Machine-learning estimates, not calculations

formula  case  method  migration barrier [eV]
garnet Y3Al5O12  C(i)^+4  estimated r2SCAN  1.46